# Values estimated by a neural network for known or invented materials (not first-principles results)

When Ca₃Ga₃SbGe₂O₁₄ (P321) is calculated with ML-DFT (r2SCAN), the density is 4.71 g/cm³.
When Zn₂InCoAs₃Pd₅ (Ima2) is calculated with ML-r2SCAN+rVV10, the predicted band gap with spin-orbit coupling is 0.00 eV.
When HfW₂ in contact with aluminum nitride (0001̄) is calculated with ML-r2SCAN with HSE06 band edges (remark: this method failed a lab check), the hole barrier is 3.89 eV.
We ran ML-DFT (r2SCAN) on SrZn₂InSn (I4mm) and found that its interband ε2 (5 eV) is 4.59.
We ran ML-DFT (r2SCAN) on C₅H₆N₂OSe (P2₁/c) and found that its hole polaron mass is 5.2 m_e.
When SrSn₃O(VO₄)₃ (P2₁/m) is calculated with ML-r2SCAN+U, the hole density of states mass is 6.2 m_e.
When NaFO₃ (Pm3̄m) is calculated with ML-DFT-PBEsol, the volume is 13.4 Å³ per atom.
We ran ML-DFT (r2SCAN) on SrWB₄ (Cmm2) and found that its universal anisotropy index is 0.161.